Learned estimates of DFT results for materials that may not exist (not simulated directly).

TiTa2S6 [P63/mcm] / ML-HSE06 / predicted electronic band gap: 0.00 eV
PbFrF5 [C2/c] / ML-HSE06 / predicted electronic band gap: 4.66 eV